Surrogate-model predictions for real and hypothetical materials (not calculations):

Within ML-r2SCAN+rVV10, BaFSbSe2 [P-1] is found to have a hole eff. mass of 2.51 m_0.